Machine-learning estimates, not calculations

ML-estimated HSE06 predicts that the Ba_Hf-Cd_Hf pair in m-HfO2 (remark: shallow levels aren't counted) has a 0/-1 transition level relative to the CBM (downward) of 4.61 eV.